ML-DFT (r2SCAN) predicts that the (01-12) rhombohedral Al2La5 surface (space group R-3m, no. 166) has a surface energy σ of 0.9 J/m2. ML-hybrid DFT (HSE06) gives monoclinic Pt3Sn3Zn4SrSe17 (space group C2/m, no. 12) an ε∞ of 9. ML-DFT (r2SCAN) gives the (111) triclinic K7CaAt7Pd2F48 surface (space group P1, no. 1) (from the bulk band edges) a valence band maximum below the vacuum level of 8.0 eV. ML-DFT (r2SCAN) predicts that tetragonal CuErSb2 (space group P4/nmm, no. 129) has an electron-phonon resistivity at 300 K of 21 μΩ cm.